Predictions of a model fitted to DFT for materials that may not exist.

We ran ML-DFT-r2SCAN on a palladium monotelluride contact on c-BN (110) and found that its γ_int is 3.40 J m⁻².
When a chromium contact on germanium (001) is calculated with ML-DFT-r2SCAN, the γ_int is 1.49 J m⁻².
When a Sc5Sn3 contact on diamond (001) is calculated with ML-DFT-r2SCAN, the γ_int is 3.17 J m⁻².
We ran ML-DFT-r2SCAN on a molybdenum disilicide contact on Cd2SeTe (001) and found that its γ_int is 1.93 J m⁻².
When Sc5Si3 on Si(111), with segregated Sc is calculated with ML-DFT-r2SCAN, the γ_int is 0.27 J m⁻².
When an YGa contact on aluminum nitride (0001) is calculated with ML-DFT-r2SCAN, the γ_int is 1.57 J m⁻².
We ran ML-DFT-r2SCAN on a lanthanum disilicide contact on aluminum nitride (000-1) and found that its γ_int is 1.42 J m⁻².
When a gadolinium disilicide contact on SiGe (001) is calculated with ML-DFT-r2SCAN, the γ_int is 0.49 J m⁻².
When ErSi on H-terminated diamond(110) is calculated with ML-DFT-r2SCAN, the γ_int is 0.47 J m⁻².
When an AuIn2 contact on aluminum nitride (0001) is calculated with ML-DFT-r2SCAN, the γ_int is 2.02 J m⁻².
When a Ni3Ge contact on c-BN (001) is calculated with ML-DFT-r2SCAN, the γ_int is 4.28 J m⁻².
When a ZrGa2 contact on gallium antimonide (001) is calculated with ML-DFT-r2SCAN, the γ_int is 0.90 J m⁻².
When VP on SiGe(001) is calculated with ML-DFT-r2SCAN, the γ_int is 1.63 J m⁻².
We ran ML-DFT-r2SCAN on a tantalum disulfide contact on aluminum antimonide (110) and found that its γ_int is 0.01 J m⁻².
When a titanium carbide contact on N-terminated diamond (001) is calculated with ML-DFT-r2SCAN, the γ_int is 2.07 J m⁻².
When a pentatitanium trisilicide contact on gallium nitride (000-1) is calculated with ML-DFT-r2SCAN, the γ_int is 0.45 J m⁻².
We ran ML-DFT-r2SCAN on Au on GaN(0001) and found that its γ_int is 1.16 J m⁻².
When a HfRu contact on AlGaSb2 (001) is calculated with ML-DFT-r2SCAN, the γ_int is 0.92 J m⁻².
We ran ML-DFT-r2SCAN on a La3Sn7 contact on 6H-SiC (0001) and found that its γ_int is 1.53 J m⁻².
When a RhSn contact on silicon (111) is calculated with ML-DFT-r2SCAN, the γ_int is 0.02 J m⁻².
We ran ML-DFT-r2SCAN on TiAl on Ga2AsP(001) and found that its γ_int is 0.24 J m⁻².
When Gd3Si5 on InP(001) is calculated with ML-DFT-r2SCAN, the γ_int is -0.12 J m⁻².
We ran ML-DFT-r2SCAN on CuS2 on AlGaSb2(110) and found that its γ_int is -0.46 J m⁻².
When a Zr3Au contact on gallium arsenide (110) is calculated with ML-DFT-r2SCAN, the γ_int is -0.46 J m⁻².
When a barium monogermanide contact on In2AsP (001) is calculated with ML-DFT-r2SCAN, the γ_int is -0.56 J m⁻².
When a MgGa2 contact on aluminum nitride (0001) is calculated with ML-DFT-r2SCAN, the γ_int is 1.54 J m⁻².
We ran ML-DFT-r2SCAN on an AuPb2 contact on aluminum nitride (0001) and found that its γ_int is 1.97 J m⁻².
When a Zr5Si3 contact on zinc oxide (10-10) is calculated with ML-DFT-r2SCAN, the γ_int is -1.41 J m⁻².
When V3Pd on Si(110) is calculated with ML-DFT-r2SCAN, the γ_int is -0.02 J m⁻².
We ran ML-DFT-r2SCAN on an YAu contact on gallium antimonide (001) and found that its γ_int is -0.18 J m⁻².
We ran ML-DFT-r2SCAN on a RhPb contact on 4H-SiC (000-1) and found that its γ_int is 0.81 J m⁻².
We ran ML-DFT-r2SCAN on an ErPt3 contact on AlGaSb2 (001) and found that its γ_int is 0.05 J m⁻².